{"compound": "Ga–Ge–P–Te glass (33 at.% Ga, 25 at.% Ge, 8 at.% P and 34 at.% Te)", "method": "ML-r2SCAN meta-GGA", "remark": "a learned potential made the glass", "static dielectric constant": 19.5}
{"compound": "P0.39Al0.33B0.28Ox glass", "method": "ML-r2SCAN meta-GGA", "remark": "a learned potential made the glass", "static dielectric constant": 4.48}
{"compound": "Y-Si-K-O-N glass (cation ratio Y:Si:K = 52:37:11, N/(N+O) = 0.59)", "method": "ML-r2SCAN meta-GGA", "remark": "a learned potential made the glass", "static dielectric constant": 15.4}
{"compound": "Hf–Zr–Si glass (34 at.% Hf, 17 at.% Zr and 49 at.% Si, 1.706 g/cm3)", "method": "ML-r2SCAN meta-GGA", "remark": "a learned potential made the glass", "static dielectric constant": 16.5}
{"compound": "indium gallium tin oxide glass (In0.57Ga0.29Sn0.14O1.57)", "method": "ML-r2SCAN meta-GGA", "remark": "a learned potential made the glass", "static dielectric constant": 14.8}
{"compound": "In–Mg–Te glass (10 at.% In, 5 at.% Mg and 85 at.% Te)", "method": "ML-r2SCAN meta-GGA", "remark": "a learned potential made the glass", "static dielectric constant": 34.8}
{"compound": "Si0.49Ba0.38Mg0.13Ox glass", "method": "ML-r2SCAN meta-GGA", "remark": "a learned potential made the glass", "static dielectric constant": 9.8}
{"compound": "P0.57B0.35Si0.08Ox glass", "method": "ML-r2SCAN meta-GGA", "remark": "a learned potential made the glass", "static dielectric constant": 4.45}
{"compound": "tin indium zinc oxide glass (Sn0.72In0.21Zn0.07O1.825)", "method": "ML-r2SCAN meta-GGA", "remark": "a learned potential made the glass", "static dielectric constant": 15.0}
{"compound": "amorphous Sn81Al19 oxide", "method": "ML-r2SCAN meta-GGA", "remark": "a learned potential made the glass", "static dielectric constant": 13.8}
{"compound": "Ge–Si–Te–Se glass (7 at.% Ge, 16 at.% Si, 22 at.% Te and 55 at.% Se)", "method": "ML-r2SCAN meta-GGA", "remark": "a learned potential made the glass", "static dielectric constant": 9.5}
{"compound": "amorphous Ni oxynitride with 73% N", "method": "ML-r2SCAN meta-GGA", "remark": "a learned potential made the glass", "static dielectric constant": 16.0}
{"compound": "Ge–As–Se glass (20 at.% Ge, 15 at.% As and 65 at.% Se)", "method": "ML-r2SCAN meta-GGA", "remark": "a learned potential made the glass", "static dielectric constant": 8.7}
{"compound": "Zr–Ge–Te–S glass (34 at.% Zr, 21 at.% Ge, 33 at.% Te and 12 at.% S)", "method": "ML-r2SCAN meta-GGA", "remark": "a learned potential made the glass", "static dielectric constant": 22.2}
{"compound": "Ge–Sb–Se glass (25 at.% Ge, 40 at.% Sb and 35 at.% Se)", "method": "ML-r2SCAN meta-GGA", "remark": "a learned potential made the glass", "static dielectric constant": 29.3}
{"compound": "Si0.63Ta0.23B0.14Ox glass", "method": "ML-r2SCAN meta-GGA", "remark": "a learned potential made the glass", "static dielectric constant": 5.73}